NaCeP2S6 in P-1, No. 2 by ML-r2SCAN meta-GGA => electron effective mass 31 m_e
2L-LaSe3 by ML-r²SCAN+rVV10 (remark: this method failed a lab check) => work of separation 0.34 J/m²